These calculated values have been blurred a little, so none is exact.

The approximate r²SCAN value of the transition level above valence band (0/-1) for F on O's site next to Sc on Mg's site in MgO (Fm-3m) (remark: at or just beyond a band edge in HSE06) is 6.35 eV.
Property: transition level above valence band (-3/-6); system: a scandium–titanium defect pair (ScHf–TiHf) in ferroelectric orthorhombic hafnium dioxide (remark: some electrons of Sc_Hf–Ti_Hf(-6) may be the host's own; Sc_Hf–Ti_Hf(-6) may not be converged); approximate PBE0 value: 6.57 eV.
For a fluorine–nitrogen defect pair (FO–NO) in zircon-type ZrSiO₄, the transition level above valence band (+2/+1) expected from approximate HSE06 is 1.3 eV.
Turning to a germanium–sulfur defect pair (GeC–SC) in diamond (carbon), the approximate HSE06 transition level above valence band (0/-1) amounts to about 4.86 eV.
The table lists the approximate r²SCAN transition level above valence band (0/-3) for Nb on Zr's site next to a vacancy of Zr in monoclinic ZrO2 (P21/c) (remark: the host may rearrange around Nb_Zr–v_Zr(0)) as about 0.6 eV.
The approximate PBE0 number for the transition level above valence band (+1/-1) of a silicon–oxygen defect pair (Si_In–Oᵢ) in bixbyite indium sesquioxide (Ia-3) is about 2.6 eV.
